In place of calculations or measurements, all entries below give a machine-learned model's estimate of what the named method would yield. Some random noise has been added.

In the surrogate HSE06 description of an interstitial Ta atom bound to the Al4V cluster in Ge (Fd-3m) (remark: all defects neutral), the interstitial-to-cluster binding energy is about 2.5 eV.
Method: surrogate HSE06; property: neutral-pair binding energy (positive when the pair is more stable than its separate neutral parts); structure: the 1NN complex of Pd substituting for Ge with F on the Si sublattice in SiGe; value: 1.9 eV.
Applied to an interface between Ca (fcc) and Si(111) containing one Ge atom in place of a host Si atom (remark: an idealized interface), surrogate r2SCAN gives the interfacial dopant segregation energy as 0.0 eV.
Method: surrogate r2SCAN; property: segregation energy (negative when the best interface site is more stable than a site inside the semiconductor); structure: an interstitial Ag atom at the interface that Si(110) forms with Nb3Rh (remark: an idealized interface); value: -1.7 eV.
In surrogate r2SCAN, the relaxed separation work associated with In(101) in contact with β-YF3-type YF3(010) across an interface containing Mg impurities at 9.9e14 cm⁻² (remark: not checked against measurements) is 0.5 J/m2.
The short answer is that the surrogate r2SCAN+rVV10 relaxed work of separation (cost per unit area of detaching the film, with the impurity on the more favourable face) for an interface holding N at a dose of 1.1e15 cm^-2 between Ni(111) and tetragonal zirconia-type ZrO2(101) (remark: this method failed a lab check: a work of adhesion's change between two substrates) is 1.4 J/m2.
Method: surrogate r2SCAN; property: interface segregation energy (lowest-energy interface site minus semiconductor bulk site); structure: an interface between BaSi and Si(001) containing one Ta atom in an interstitial position (remark: an idealized interface); value: -1.85 eV.
We report the surrogate r2SCAN+rVV10 relaxed interfacial work of separation for a layer of Mg(0001) on a substrate of TiB(210) (FeB structure) with O at 3.8 atoms per nm² sandwiched between them (remark: this method has passed no lab check, and failed one on pairs that react) as 1.7 J/m².
For the defect in Ge (Fd-3m) made by adding the Ag interstitial to a vacancy decorated with three Si on adjacent substitutional sites (remark: all defects neutral), the incremental interstitial binding energy expected from surrogate HSE06 is 4.05 eV.
Next is the Cu(111)/lithium niobate-type LiTaO3(10-10) boundary decorated with H impurities at 6.4e14 cm⁻² (remark: this method failed a lab check: a work of adhesion's change between two substrates), where surrogate r2SCAN+rVV10 puts the relaxed work of separation (impurity left on the energetically preferred surface) at 0.7 J/m2.
In the case of GeO2 (P3121) containing Zr at an interstitial site and Ba substituting for Ge as nearest neighbours, the neutral-state binding energy from surrogate HSE06 is 8.1 eV.
Surrogate HSE06 binding energy (energy released when two neutral defects form a neutral pair) for a substitutional Cr atom directly beside interstitial Hf in germanium: about 2.0 eV.
The table lists the surrogate HSE06 pair binding energy (energy of the isolated neutral defects minus that of the neutral pair) for WS2 (P63/mmc) with a single Mn interstitial sitting right next to N at a site normally held by S as 2.0 eV.
Surrogate HSE06 predicts the stepwise interstitial binding energy for the vacancy-dopant cluster Se2V in silicon with an interstitial Zn atom attached (remark: all defects neutral) to be 3.97 eV.
At the surrogate r2SCAN+rVV10 level, the relaxed work of separation (cost per unit area of detaching the film, with the impurity on the more favourable face) for HfSiO4(100) (zircon structure) coated with Pt(001), with 1.4e15 atoms/cm² of B at the boundary (remark: this method failed a lab check: a work of adhesion's change between two substrates) is 1.5 J/m2.
Within surrogate r2SCAN, the interface segregation energy (referenced to the dopant inside the semiconductor, negative if the best interface site attracts it) for C occupying one Si site sitting between the Ca5Ge3 film and the Si(110) surface (remark: an idealized interface) comes to -0.5 eV.
The impurity-modified work of separation for Ga(010) in contact with rock salt-type VN(110) across an interface containing 1.7 atoms of B per square nanometre (remark: not checked against measurements), according to surrogate r2SCAN, is 1.84 J/m².
When Ge substituting for Si where Ag meets Si(110) (remark: an idealized interface) is treated with surrogate r2SCAN, the dopant segregation energy (best interface site relative to the semiconductor interior, negative if the interface is preferred) is about -0.1 eV.
